Machine-learning estimates, not calculations

| Formula | Theory | Work of interfacial separation [J/m2] |
|---|---|---|
| BeF₂(101̄0) [P3₁21]/ZnSiO₃(100) [C2/c] interface | estimated r²SCAN+rVV10 | 0.88 |